Surrogate-model predictions

ML-estimated HSE06 run on beta-Ga2O3 (C2/m), Sb replacing a Ga atom beside C on the O site (remark: shallow levels aren't counted) finished: transition level for +6/+2 relative to the VBM = 1.66 eV
ML-predicted HSE06 run on monoclinic ZrO2 (P21/c), nearest-neighbour configuration of Zn occupying one Zr site and C on the O sublattice (remark: shallow levels aren't counted) finished: transition level for +1/0 relative to the VBM = 3.48 eV